ML estimates (not calculations)

At the ML-r2SCAN level, TlCuS2 (space group I-42d) shows an E_form (SOC) of -0.30 eV per atom.